Surrogate-model predictions for known or invented materials (not calculations):

lanthanum silicon oxide glass (Si/(La+Si) = 0.33) by ML-r²SCAN with HSE06's shift (remark: a learned potential made the glass; this method failed a lab check) -> estimated Tauc gap 5.71 eV
Si–As–Se glass (17 at.% Si, 25 at.% As and 58 at.% Se) by ML-r²SCAN with HSE06's shift (remark: a learned potential made the glass; this method failed a lab check) -> estimated Tauc gap 1.90 eV
amorphous Ge11Se60Te29 by ML-r²SCAN with HSE06's shift (remark: a learned potential made the glass; this method failed a lab check) -> estimated Tauc gap 1.04 eV
Sc–Ge–S glass (29 at.% Sc, 25 at.% Ge and 46 at.% S) by ML-r²SCAN with HSE06's shift (remark: a learned potential made the glass; this method failed a lab check) -> estimated Tauc gap 1.86 eV
amorphous Pb59K12Se12Te17 by ML-r²SCAN with HSE06's shift (remark: a learned potential made the glass; this method failed a lab check) -> estimated Tauc gap 0.94 eV
titanium lanthanum niobium oxide glass (La/(Ti+La+Nb) = 0.32, Nb/(Ti+La+Nb) = 0.25) by ML-r²SCAN with HSE06's shift (remark: a learned potential made the glass; this method failed a lab check) -> estimated Tauc gap 4.35 eV
Zr–Si–Te glass (7 at.% Zr, 34 at.% Si and 59 at.% Te) by ML-r²SCAN with HSE06's shift (remark: a learned potential made the glass; this method failed a lab check) -> estimated Tauc gap 1.17 eV
silicon barium aluminum oxide glass (Ba/(Si+Ba+Al) = 0.15, Al/(Si+Ba+Al) = 0.11) by ML-r²SCAN with HSE06's shift (remark: a learned potential made the glass; this method failed a lab check) -> estimated Tauc gap 6.59 eV
amorphous Ge11Si6Te53Se30 by ML-r²SCAN with HSE06's shift (remark: a learned potential made the glass; this method failed a lab check) -> estimated Tauc gap 0.84 eV
Ga–Se–S glass (12 at.% Ga, 50 at.% Se and 38 at.% S) by ML-r²SCAN with HSE06's shift (remark: a learned potential made the glass; this method failed a lab check) -> estimated Tauc gap 1.46 eV
Ge–Te–S glass (39 at.% Ge, 54 at.% Te and 7 at.% S) by ML-r²SCAN with HSE06's shift (remark: a learned potential made the glass; this method failed a lab check) -> estimated Tauc gap 0.45 eV
Ga–Sb–Se glass (10 at.% Ga, 59 at.% Sb and 31 at.% Se) by ML-r²SCAN with HSE06's shift (remark: a learned potential made the glass; this method failed a lab check) -> estimated Tauc gap 0.39 eV